Machine-learning estimates for materials that may not exist (not calculations).

- In0.3125Al0.6875As0.9375P0.0625–InAsP (P content 75%) heterointerface on InP(001): ML-HSE06 with spin–orbit coupling (remark: this method failed a lab check) electron barrier from the first layer into the second -0.63 eV